# Machine-learning estimates (not simulated directly)

According to ML-r²SCAN, PrSbO4 (space group I4_1/a, #88) (at 300 K) has an isotope-pure lattice thermal conductivity (LTC) of 5.6 W m⁻¹ K⁻¹.
According to ML-r²SCAN, Lu2MnTe4 (space group Fd-3m, #227) (at 300 K) has an isotope-pure lattice thermal conductivity (LTC) of 3.15 W m⁻¹ K⁻¹.
According to ML-r²SCAN, ordered Sn0.1Ge0.5Si0.4 (space group I-4, #82) (temperature: 300) has an isotopically pure average lattice thermal conductivity at room temperature (r2SCAN, BTE) of 46 W m⁻¹ K⁻¹.
At the ML-r²SCAN level, Ca2OSe (space group Pmmm, #47) shows an isotopically pure average lattice thermal conductivity at room temperature (r2SCAN, BTE) of 7.0 W m⁻¹ K⁻¹.
At the ML-r2SCAN+U level, Co2(HAsO3)F2 (space group Pnma) (at 300 K) shows an isotope-pure lattice thermal conductivity (LTC) of 4.3 W m⁻¹ K⁻¹.
According to ML-r2SCAN+U, MnInF5 (space group Immm, #71) (at 300 K) has an isotope-pure lattice thermal conductivity (LTC) of 2.72 W m⁻¹ K⁻¹.
At the ML-r²SCAN level, RbSn3P3 (space group C2/m, #12) shows an isotopically pure average lattice thermal conductivity at room temperature (r2SCAN, BTE) of 1.71 W m⁻¹ K⁻¹.
At the ML-r2SCAN+U level, RaCaCrF7 (space group P2_1/c, #14) (at 300 K) shows an isotope-pure lattice thermal conductivity (LTC) of 1.11 W m⁻¹ K⁻¹.
According to ML-r²SCAN, CuMgPt2O6 (space group Cmmm) (at 300 K) has an isotope-pure lattice thermal conductivity (LTC) of 23.7 W m⁻¹ K⁻¹.
At the ML-r²SCAN level, ScBi2O4Cl (space group P4/mmm) (at 300 K) shows an isotope-pure lattice thermal conductivity (LTC) of 6.6 W m⁻¹ K⁻¹.
According to ML-r2SCAN+U, Mn6CrO7 (space group C2/m) (at 300 K) has an isotope-pure lattice thermal conductivity (LTC) of 8.6 W m⁻¹ K⁻¹.
According to ML-r2SCAN+rVV10, AgBGeSe4 (space group I-4, #82) (at 300 K) has an isotope-pure lattice thermal conductivity (LTC) of 2.14 W m⁻¹ K⁻¹.
At the ML-r²SCAN level, Li5SbO5 (space group C2/c, #15) (at 300 K) shows an isotope-pure lattice thermal conductivity (LTC) of 4.9 W m⁻¹ K⁻¹.
According to ML-r2SCAN+rVV10, Ca2GaTe3I (space group Cm, #8) (temperature: 300) has an isotopically pure average lattice thermal conductivity at room temperature (r2SCAN, BTE) of 1.11 W m⁻¹ K⁻¹.
At the ML-r²SCAN level, V2In3RhO11 (space group P-1, #2) shows an isotopically pure average lattice thermal conductivity at room temperature (r2SCAN, BTE) of 3.5 W m⁻¹ K⁻¹.
According to ML-r2SCAN+rVV10, Ba3MnU2S9 (space group P-3m1, #164) (at 300 K) has an isotope-pure lattice thermal conductivity (LTC) of 1.54 W m⁻¹ K⁻¹.
At the ML-r2SCAN+rVV10 level, Na2Hg3Se4 (space group Ibam) (temperature: 300) shows an isotopically pure average lattice thermal conductivity at room temperature (r2SCAN, BTE) of 0.41 W m⁻¹ K⁻¹.
At the ML-r²SCAN level, Hf4Cu2As3PO16 (space group P2, #3) (at 300 K) shows an isotope-pure lattice thermal conductivity (LTC) of 1.69 W m⁻¹ K⁻¹.
According to ML-r²SCAN, SrSO4 (space group Cmcm) (at 300 K) has an isotope-pure lattice thermal conductivity (LTC) of 3.12 W m⁻¹ K⁻¹.
According to ML-r²SCAN, GdYScSbO7 (space group Imma, #74) (temperature: 300) has an isotopically pure average lattice thermal conductivity at room temperature (r2SCAN, BTE) of 2.08 W m⁻¹ K⁻¹.
At the ML-r2SCAN+rVV10 level, AgBaAl3S6 (space group Cc) shows an isotopically pure average lattice thermal conductivity at room temperature (r2SCAN, BTE) of 0.71 W m⁻¹ K⁻¹.
At the ML-r²SCAN level, TiSr2OsO6(O2) (space group P2/m) shows an isotopically pure average lattice thermal conductivity at room temperature (r2SCAN, BTE) of 3.16 W m⁻¹ K⁻¹.
According to ML-r²SCAN, ordered MgSn0.5Si0.5N2 (space group I-4, #82) has an isotopically pure average lattice thermal conductivity at room temperature (r2SCAN, BTE) of 48 W m⁻¹ K⁻¹.
According to ML-r²SCAN, CaBiO2At (space group I4mm, #107) (at 300 K) has an isotope-pure lattice thermal conductivity (LTC) of 2.46 W m⁻¹ K⁻¹.